Learned estimates of DFT results for known or invented materials (not calculations):

Calculations on amorphous B82Hf18 (1.775 g/cm3) with ML-r²SCAN+rVV10 (remark: a learned potential made the glass) yield a formation energy E_f of -0.15 eV/atom.